# Learned estimates of DFT results for possibly hypothetical materials (not simulated directly)

We ran ML-DFT-r2SCAN on a neutral Ga vacancy in Rh2Ga3 (Pbcn) (Ga-rich) and found that its unrelaxed formation energy is 2.3 eV.